# Learned estimates of DFT results for materials that may not exist (not calculations)

According to ML-r2SCAN, Sb in Ni at 500 K has a free energy of grain boundary segregation of -0.75 eV.